In place of calculations or measurements, all entries below give a machine-learned model's estimate of what the named method would yield. Some random noise has been added.

Going by surrogate DFT-HSE06, the E$_{bind}$ for neutral defects (isolated defects minus complex) for the barium–manganese complex (Ba$_\text{Si}$–Mn$_\text{Si}$) in diamond cubic elemental silicon (Fd$\bar{3}$m, cubic) should be 2.3 eV.
Within the surrogate DFT-r2SCAN approximation, the dopant segregation energy for an interface between Mo₃Si and Ge(111) containing the Al interstitial (remark: an idealized interface) takes the value -3.4 eV.
Evaluating the segregation energy (final minus initial energy as the dopant leaves the semiconductor interior for the best interface site) for substitutional Sb in the interfacial region of Ti₂Ga₃ (relaxed from COD 1522704)/Si(111) (remark: an idealized interface) with surrogate DFT-r2SCAN gives about -0.9 eV.
Result for the Pt(001)/PtCoO₂(011̄2) boundary decorated with an amount of O equivalent to 0.56 ML (remark: not checked against measurements), surrogate DFT-r2SCAN level, relaxed separation work (lower of the values for leaving the impurity on the film or on the substrate): 1.87 J m-2.
The binding energy of the complex (isolated defects minus complex) for neutral defects obtained with surrogate DFT-HSE06 for the O_Ge-H_Ge associate in diamond-cubic Ge is 1.5 eV.
Within the surrogate r2SCAN+rVV10 approximation, the relaxed work of separation (cost per unit area of detaching the film, with the impurity on the more favourable face) for a film of Ir(111) on baddeleyite-structured HfO₂(111) with 4.1 atoms of N per square nanometre at the interface (remark: this method failed a lab check: a work of adhesion's change between two substrates) takes the value about 1.2 J m-2.
Method: surrogate DFT-r2SCAN; property: interfacial segregation energy (energy at the preferred interface site, taking the semiconductor interior as zero); structure: the WGe₂ (MoSi2 type)/Si(100) interface with the Au interstitial (remark: an idealized interface); value: -2.28 eV.
For the pair binding energy (neutral charge states, negative if unbound) of an adsorbed Ag atom in the first coordination shell of an added Cl atom on top of the layer in single-layer MoTe₂, surrogate DFT-HSE06 yields 2.7 eV.
The incremental binding energy (separate cluster and interstitial minus the combined complex, all neutral) obtained with surrogate DFT-HSE06 for the Na interstitial trapped by the BiV complex in diamond cubic silicon is 2.0 eV.
For an interface holding H at an areal density of 5.9 nm^-2 between CuAu(101) and Ru-ended RuSi(111) (remark: this method has passed no lab check, and failed one on pairs that react), surrogate r2SCAN+rVV10 gives the relaxed work of separation (impurity left on the energetically preferred surface) as 2.4 J m-2.
Checked the surrogate DFT-r2SCAN interface segregation energy (referenced to the dopant inside the semiconductor, negative if the best interface site attracts it) for Se on a host lattice site at the junction of In (body-centred tetragonal) and Si(111) (remark: an idealized interface) and got -1.86 eV.
Estimated segregation energy (dopant energy at the best interface site minus that inside the semiconductor) for vanadium at an interstitial site at the buried interface of a-Al₂Hf₂O₇-covered Si(100) (remark: an idealized interface; a learned potential made the glass) (surrogate DFT-r2SCAN): -1.0 eV.
